compound & theory & remark & result \\
\hline
Pm-3m LaPb3(110) on I4/mmm Ba2ZrS4(001) & ML-r2SCAN+rVV10 with HSE06 band edges & this method failed a lab check & n-type barrier height -0.71 eV \\
amorphous Te64P36 oxynitride with 14% N & ML-r2SCAN with HSE06's shift & a learned potential made the glass; this method failed a lab check & estimated band gap energy by the Tauc method 3.42 eV \\